Machine-learning estimates, not calculations

Co2MnAl(100) (Fm-3m)/Ti(10-11) (P63/mmc) | surrogate r²SCAN+rVV10 | work of separation: 4.98 J/m²
Nb(110)–WSi2(110) (molybdenum disilicide structure) interface | surrogate r²SCAN+rVV10 (remark: this method has passed no lab check, and failed one on pairs that react) | work of separation: 4.66 J/m²
PbS(111) (Fm-3m)/V2O5(001) (P21/m) | surrogate r²SCAN+rVV10 | work of separation: 0.46 J/m²
Co2FeAl(110) (Fm-3m)/FePt(001) (P4/mmm) | surrogate r²SCAN+rVV10 | work of separation: 4.84 J/m²
Ga2O3(100) (C2/m)/BiOF(001) (P4/nmm) | surrogate r²SCAN+rVV10 | work of separation: 0.53 J/m²
Cu(001)–Mo2N(101) (anti-anatase structure) interface | surrogate r²SCAN+rVV10 (remark: this method has passed no lab check, and failed one on pairs that react) | work of separation: 3.07 J/m²
PdSe2(001) (Pbca)/SrO(100) (Fm-3m) | surrogate r²SCAN+rVV10 | work of separation: 0.52 J/m²
SrPd5(10-10) (P6/mmm)/MgPSe3(0001) (R-3) | surrogate r²SCAN+rVV10 (remark: this method failed a lab check: work of separation) | work of separation: 1.14 J/m²
Cu3Au(100) (Pm-3m)/ZrSe3(001) (P21/m) | surrogate r²SCAN+rVV10 (remark: this method failed a lab check: work of separation) | work of separation: 1.47 J/m²
TiSi2(001) (Cmcm)/IrO2(101) (P42/mnm) | surrogate r²SCAN+rVV10 | work of separation: 4.35 J/m²
Ti2GaN(0001) (P63/mmc)/Ca4P2O(101) (I4/mmm) | surrogate r²SCAN+rVV10 (remark: this method failed a lab check: work of separation) | work of separation: 1.93 J/m²
NbSi2(10-10) (P6222)/HfTe2(0001) (P-3m1) | surrogate r²SCAN+rVV10 | work of separation: 1.12 J/m²